Estimates, from a fitted model

Columns: ML-estimated formation enthalpy [eV/atom]; ML-estimated mean atomic volume [Å^3]
BaPuS3 = -2.1 26.2
PaGe = -0.61 23.4
Al4PdU [Cmcm] = -0.52 18.05
CaPuO3 = -3.5 14.34
AmS3 = -1.4 21.5
K2Mg3USe3O16 = -2.0 14.90
La12Np = -0.03 36.5
Cd6U = -0.06 22.7